# Surrogate-model predictions for possibly hypothetical materials

- monolayer GaS supported on Mo(110): ML-r²SCAN+rVV10 with HSE06 band edges (remark: this method failed a lab check) φ$_{Bn}$ 0.8 eV
- monolayer HfSe$_{2}$ supported on Ir(111): ML-r²SCAN+rVV10 with HSE06 band edges (remark: this method failed a lab check) φ$_{Bn}$ 0.4 eV
- monolayer PbI$_{2}$ supported on Zn(10$\bar{1}$0): ML-r²SCAN+rVV10 with HSE06 band edges (remark: this method failed a lab check) φ$_{Bn}$ 0.0 eV
- monolayer antimonene on Re(10-10): ML-r²SCAN+rVV10 with HSE06 band edges (remark: this method failed a lab check) φ$_{Bn}$ 1.0 eV
- monolayer HfSe$_{2}$ supported on Bi(0001): ML-r²SCAN+rVV10 with HSE06 band edges (remark: this method failed a lab check) φ$_{Bn}$ 0.2 eV
- monolayer α-In2Se3 (tetrahedral In down) on NiAl(110): ML-r²SCAN+rVV10 with HSE06 band edges (remark: this method failed a lab check) φ$_{Bn}$ 0.6 eV
- monolayer h-BN supported on ZrTe$_{2}$: ML-r²SCAN+rVV10 with HSE06 band edges (remark: this method failed a lab check) φ$_{Bn}$ 3.9 eV
- monolayer ZrS2 on TiS2: ML-r²SCAN+rVV10 with HSE06 band edges (remark: this method failed a lab check) φ$_{Bn}$ 0.9 eV
- monolayer PtTe$_{2}$ supported on In(101): ML-r²SCAN+rVV10 with HSE06 band edges (remark: this method failed a lab check) φ$_{Bn}$ 0.6 eV
- monolayer PbI2 on Zr(0001): ML-r²SCAN+rVV10 with HSE06 band edges (remark: this method failed a lab check) φ$_{Bn}$ 1.2 eV
- monolayer BiOI supported on Rh(111): ML-r²SCAN+rVV10 with HSE06 band edges (remark: this method failed a lab check) φ$_{Bn}$ -0.4 eV
- monolayer ZrSe$_{2}$ supported on TiS$_{2}$: ML-r²SCAN+rVV10 with HSE06 band edges (remark: this method failed a lab check) φ$_{Bn}$ 0.9 eV
- monolayer PtSe$_{2}$ supported on TiC(100): ML-r²SCAN+rVV10 with HSE06 band edges (remark: this method failed a lab check) φ$_{Bn}$ 0.7 eV
- monolayer SnS supported on Bi(01$\bar{1}$2): ML-r²SCAN+rVV10 with HSE06 band edges (remark: this method failed a lab check) φ$_{Bn}$ 1.0 eV
- monolayer PtTe2 on As(0001): ML-r²SCAN+rVV10 with HSE06 band edges (remark: this method failed a lab check) φ$_{Bn}$ 0.4 eV
- monolayer SnS2 on Sc(0001): ML-r²SCAN+rVV10 with HSE06 band edges (remark: this method failed a lab check) φ$_{Bn}$ 0.9 eV
- monolayer ZrS$_{2}$ supported on RuAl(110): ML-r²SCAN+rVV10 with HSE06 band edges (remark: this method failed a lab check) φ$_{Bn}$ 0.6 eV
- monolayer α-In$_{2}$Se$_{3}$ (tetrahedral In down) supported on NbN(100): ML-r²SCAN+rVV10 with HSE06 band edges (remark: this method failed a lab check) φ$_{Bn}$ 0.0 eV
- monolayer SnSe supported on W(110): ML-r²SCAN+rVV10 with HSE06 band edges (remark: this method failed a lab check) φ$_{Bn}$ 0.7 eV
- monolayer PtTe$_{2}$ supported on CoSi$_{2}$(110): ML-r²SCAN+rVV10 with HSE06 band edges (remark: this method failed a lab check) φ$_{Bn}$ 0.9 eV
- monolayer BiOBr supported on Pt(111): ML-r²SCAN+rVV10 with HSE06 band edges (remark: this method failed a lab check) φ$_{Bn}$ 0.2 eV
- monolayer ZrS$_{2}$ supported on In(001): ML-r²SCAN+rVV10 with HSE06 band edges (remark: this method failed a lab check) φ$_{Bn}$ 0.3 eV
- monolayer HfS$_{2}$ supported on IrO$_{2}$(110): ML-r²SCAN+rVV10 with HSE06 band edges (remark: this method failed a lab check) φ$_{Bn}$ 1.0 eV
- monolayer SnS$_{2}$ supported on CuZn(110): ML-r²SCAN+rVV10 with HSE06 band edges (remark: this method failed a lab check) φ$_{Bn}$ 0.7 eV
- monolayer PtTe$_{2}$ supported on Pt$_{3}$Sn(111): ML-r²SCAN+rVV10 with HSE06 band edges (remark: this method failed a lab check) φ$_{Bn}$ 0.9 eV
- monolayer PtS$_{2}$ supported on Ag(111): ML-r²SCAN+rVV10 with HSE06 band edges (remark: this method failed a lab check) φ$_{Bn}$ 0.8 eV
- monolayer WSi$_{2}$N$_{4}$ supported on graphite: ML-r²SCAN+rVV10 with HSE06 band edges (remark: this method failed a lab check) φ$_{Bn}$ 1.6 eV
- monolayer SnO supported on HfTe$_{2}$: ML-r²SCAN+rVV10 with HSE06 band edges (remark: this method failed a lab check) φ$_{Bn}$ 2.6 eV
- monolayer Bi$_{2}$Se$_{3}$ supported on Cu(100): ML-r²SCAN+rVV10 with HSE06 band edges (remark: this method failed a lab check) φ$_{Bn}$ -0.8 eV
- monolayer WSSe (S side down) supported on In(001): ML-r²SCAN+rVV10 with HSE06 band edges (remark: this method failed a lab check) φ$_{Bn}$ 0.4 eV
- monolayer MoSSe (Se side down) supported on CoSi$_{2}$(110): ML-r²SCAN+rVV10 with HSE06 band edges (remark: this method failed a lab check) φ$_{Bn}$ 0.8 eV
- monolayer GaTe on ZrSiSe: ML-r²SCAN+rVV10 with HSE06 band edges (remark: this method failed a lab check) φ$_{Bn}$ 1.3 eV